# Learned estimates of DFT results for materials that may not exist

With ML-r2SCAN, we obtain for Ru at infinite dilution in Sn (space group P6_3/mmc) a heat of solution from its element of 1.81 eV.